Estimated by a model fitted to DFT

Compound & Symmetry & System & Theory & Remark & Result \\
\hline
wurtzite AlN & - & Ge on Al's site next to interstitial Cr & surrogate HSE06 & shallow levels aren't counted & E_C − ε(+4/+3) 5.55 eV \\
rhombohedral LaAlO3 & - & nearest-neighbor pair of Fe substituting for La and substitutional F on the O sublattice & surrogate HSE06 & shallow levels aren't counted & ε(+3/+2) measured down from the conduction band edge 5.23 eV \\
hexagonal La2O3 & - & Fe_La-Hf_La pair & ML-estimated HSE06 & shallow levels aren't counted & E_C − ε(+2/+1) 4.39 eV \\
bixbyite In2O3 & - & complex of Cl substituting for O and Sb on the In site & ML-estimated HSE06 & shallow levels aren't counted & +3/+2 thermodynamic level below the CBM 0.14 eV \\
4H-SiC & - & 1NN complex of interstitial Fe with interstitial H & estimated HSE06 & shallow levels aren't counted & CBM-referenced depth of ε(0/-1) 0.17 eV \\
HfZrO4 & Pc & Mg substituting for Hf with Na substituting for Zr as its nearest neighbour, an ordered alloy & surrogate HSE06 & shallow levels aren't counted & CBM-referenced depth of ε(-3/-5) 3.44 eV \\
C & Fd-3m & Cl_C-Fe_i pair & ML-estimated HSE06 & shallow levels aren't counted & E_C − ε(0/-1) 1.7 eV \\
c-BN & - & complex of Be in place of one B atom and an O_i interstitial & surrogate HSE06 & shallow levels aren't counted & charge transition level (-1/-3) below the conduction band minimum 0.78 eV \\
rutile SnO2 & - & complex of an interstitial H atom and the Cd_Sn substitutional defect at nearest-neighbour separation & ML-estimated HSE06 & shallow levels aren't counted & energy of the 0/-1 transition below the conduction band bottom 1.96 eV \\
monoclinic Ga₂O₃ & - & vanadium interstitial next to the Ni interstitial & ML-predicted hybrid DFT (HSE06) & shallow levels aren't counted & charge-state transition level (3+/2+) under the CBM 1.62 eV \\
monoclinic HfO2 & - & Ti_Hf-Co_i pair & surrogate HSE06 & shallow levels aren't counted & E_C − ε(0/-1) 1.38 eV \\
wurtzite GaN & - & complex of Fe at an interstitial site and substitutional Na on the Ga site at nearest-neighbour separation & estimated HSE06 & shallow levels aren't counted & charge transition level (0/-1) below the conduction band minimum 1.29 eV \\
β-Si3N4 & - & Al_Si-C_i pair & ML-estimated HSE06 & shallow levels aren't counted & energy of the 0/-1 transition below the conduction band bottom 2.9 eV \\
rutile TiO2 & P42/mnm & complex of substitutional Re on the Ti site and Ca on the Ti sublattice at nearest-neighbour separation & ML-predicted HSE06 & shallow levels aren't counted & transition level below conduction band (+2/+1) 3.13 eV \\
alpha-Al2O3 & R-3c & Cu replacing an Al atom paired with substitutional F on the O sublattice & surrogate HSE06 & shallow levels aren't counted & -1/-3 transition level relative to the CBM (downward) 0.2 eV \\
bixbyite Sc2O3 & - & Ba on Sc's site next to Zr on Sc's site & ML-predicted HSE06 & shallow levels aren't counted & CBM-referenced depth of ε(+1/0) 4.79 eV \\